Machine-learning estimates, not calculations

We ran ML-predicted HSE06 on Si on Zr's site next to interstitial N in monoclinic ZrO2 (remark: shallow levels aren't counted) and found that its charge transition level (+2/+1) below the conduction band minimum is 3 eV. We ran ML-HSE06 on a single P atom replacing C and the Y_C substitutional defect side by side in β-SiC and found that its energy lowering upon pairing, P_C(+1) + Y_C(+2) → P_C–Y_C(+3) is -0.49 eV. When a H atom at an interstitial site beside an extra, interstitial C atom in wurtzite BeO is calculated with ML-estimated HSE06 (remark: shallow levels aren't counted), the transition level above valence band (-1/-3) is 7.82 eV. We ran estimated r2SCAN on W hopping via vacancies in Y2O3 [Ia-3] (bixbyite, on Y's site, paired with a vacancy of Y, charge 0) and found that its energy barrier for diffusion (excluding formation) is 3.26 eV. We ran surrogate HSE06 on interstitial Mn with charge +4 in TiO2 (rutile) and found that its migration barrier is 1.31 eV. When a single O atom replacing Si directly beside F substituting for O in α-quartz SiO2 is calculated with ML-HSE06 (remark: shallow levels aren't counted), the 0/-1 thermodynamic level (from VBM) is 3.62 eV. When a complex of Mo at a W site and a Ti_W substitution in 2H-WSe2 is calculated with ML-predicted HSE06 (remark: shallow levels aren't counted), the -1/-2 thermodynamic level (from VBM) is 0.71 eV. When mobile interstitial N in charge state +3 in polar orthorhombic HfO2 is calculated with ML-estimated HSE06, the long-range migration barrier is 1 eV. We ran ML-r2SCAN on the interstitial Si atom with charge +2 in hexagonal La2O3 and found that its migration enthalpy is 1.7 eV. We ran estimated HSE06 on a N_i interstitial beside a tin atom occupying a gallium site in wurtzite GaN and found that its energy released by the reaction Sn_Ga(+1) + N_i(-1) → Sn_Ga–N_i(0) is 0.68 eV. We ran estimated HSE06 on the nearest-neighbour pair of an interstitial O atom and O occupying one Si site in zinc-blende SiGe (an ordered alloy) and found that its binding energy (positive if they attract) (Fermi level at the conduction band's bottom) is 1.06 eV. We ran surrogate HSE06 on a pair made of substitutional N and vanadium in an interstitial position in diamond (C) and found that its binding energy (positive if they attract) (between neutral defects) is 3.8 eV. We ran surrogate HSE06 on Si on O's site next to interstitial Ni in β-Ga2O3 [C2/m] (remark: shallow levels aren't counted) and found that its -1/-2 thermodynamic level (from VBM) is 3.98 eV. When the Nb_N–V_N complex in rock-salt TiN is calculated with ML-r2SCAN, the hopping barrier for long-range diffusion is 4.33 eV. When substitutional Lu on the Mo site and a single N atom replacing S on neighbouring sites in 2H-MoS2 is calculated with surrogate HSE06, the energy gain upon Lu_Mo(-1) + N_S(0) → Lu_Mo–N_S(-1) is 0.4 eV. We ran surrogate r2SCAN on the 0 state of vacancy-assisted Mo on Al sites (with V_Al) in AlAs (zinc-blende) and found that its migration barrier is 2.1 eV.